Surrogate-model predictions

[ML-predicted HSE06] hexagonal La2O3 (space group #164), complex of gallium replacing oxygen and strontium replacing lanthanum (Ga_O–Sr_La) (remark: shallow levels aren't counted): acceptor ionization energy (0/-) = 3.2 eV
[estimated HSE06] cubic BAs, complex of hafnium replacing boron and tellurium replacing arsenic (Hf_B–Te_As) (remark: shallow levels aren't counted): charge-state transition level (2+/+) referenced to the VBM = 1.61 eV
[ML-HSE06] diamond cubic Si (space group Fd-3m), vacancy of Si next to interstitial Fe (remark: shallow levels aren't counted): charge-state transition level (+/0) referenced to the VBM = 0.12 eV
[ML-estimated HSE06] α-SnO (space group #129), complex of barium replacing tin and silicon replacing tin (Ba_Sn–Si_Sn): Eb ((Ba_Sn–Si_Sn)[0] from Ba_Sn[0] + Si_Sn[0], energy released on pairing) = 0.32 eV
[estimated HSE06] ZnTe, complex of oxygen replacing tellurium and a tellurium vacancy defect (O_Te–Vac_Te) (remark: shallow levels aren't counted): charge-state transition level (2+/0) referenced to the VBM = 1 eV
[surrogate HSE06] ceria (CeO2), Mn on Ce's site next to a vacancy of Ce (remark: shallow levels aren't counted): charge-state transition level (2-/3-) referenced to the VBM = 1.63 eV
[ML-HSE06] alpha-quartz GeO2, complex of a germanium vacancy defect and a vanadium interstitial defect: Eb ((Vac_Ge–vanadium_i)[2-] from Vac_Ge[2-] + vanadium_i[0], energy released on pairing) = 5.67 eV
[ML-estimated HSE06] GaN, complex of sulfur replacing nitrogen and a copper interstitial defect (S_N–Cu_i): Eb (EF = Ev + Eg/2, energy released on pairing) = -0.35 eV
[surrogate HSE06] wurtzite ZnO (space group P63mc), Ba on Zn's site next to Be on Zn's site: Eb (neutral defects, energy released on pairing) = 0.48 eV
[surrogate r2SCAN] diamond-cubic C, carbon-vacancy-assisted migration of carbon-site bromine, 1+ charge state: migration barrier = 9.19 eV
[surrogate HSE06] tetragonal ZrO2, interstitial nitrogen (N_i) diffusion, 1- charge state: migration barrier = 1.24 eV
[ML-r2SCAN] 4H-SiC, carbon-vacancy-assisted migration of carbon-site hafnium, 2- charge state: migration barrier = 4.3 eV
[estimated r2SCAN] β-Si3N4, interstitial magnesium (Mg_i) diffusion, neutral charge state: migration barrier = 0.35 eV
[ML-estimated HSE06] θ-Al2O3 (space group #12), complex of hafnium replacing aluminum and a vanadium interstitial defect: Eb ((Hf_Al–vanadium_i)[2+] from Hf_Al[+] + vanadium_i[+], energy released on pairing) = -0.32 eV
[estimated HSE06] HfO2 (space group Pca21), Sc on Hf's site next to interstitial Cr (remark: shallow levels aren't counted): charge-state transition level (3+/2+) under the CBM = 4.57 eV
[surrogate HSE06] MgO, complex of tin replacing magnesium and a lithium interstitial defect (Sn_Mg–Li_i) (remark: shallow levels aren't counted): acceptor ionization energy (0/-) = 6.22 eV
[surrogate HSE06] CaF2 (space group Fm-3m), K on Ca's site next to interstitial Li (remark: shallow levels aren't counted): charge-state transition level (+/0) referenced to the VBM = 0.88 eV
[estimated r2SCAN] rutile TiO2, interstitial germanium (Ge_i) diffusion, neutral charge state: migration barrier = 0.85 eV
[surrogate HSE06] CuAu-I ordered InGaAs2 (space group P-4m2), Lu on Ga's site next to Si on Ga's site, an ordered alloy: Eb ((Lu_Ga–Si_Ga)[+] from Lu_Ga[0] + Si_Ga[+], energy released on pairing) = 0.04 eV
[ML-HSE06] BN (space group F-43m), Ta on B's site next to W on B's site: Eb (p-type limit, EF = Ev, energy released on pairing) = -2.86 eV
[estimated HSE06] GaAs, complex of iron replacing gallium and sulfur replacing arsenic (Fe_Ga–S_As): Eb (EF = Ev + Eg/2, energy released on pairing) = 0.68 eV
[estimated HSE06] garnet Y3Al5O12, interstitial chromium (Cr_i) diffusion, 3+ charge state: migration barrier = 1.08 eV
[surrogate r2SCAN] Cu2O (space group Pn-3m), Ru migration by the interstitial mechanism, cuprite, charge 0: migration barrier = 1.08 eV
[ML-predicted HSE06] 2H-MoS2 (space group #194), complex of chlorine replacing sulfur and oxygen replacing sulfur (Cl_S–O_S): Eb ((Cl_S–O_S)[+] from Cl_S[+] + O_S[0], energy released on pairing) = 0.16 eV